Approximate values from a learned model:

compound	symmetry	system	method	result
Ru$_{3}$Tc	Pmm2	(010) facet	ML-r2SCAN	work function 4.64 eV
Bi$_{3}$MnTe$_{8}$	Cmm2	-	ML-r2SCAN+rVV10	shear modulus 12.1 GPa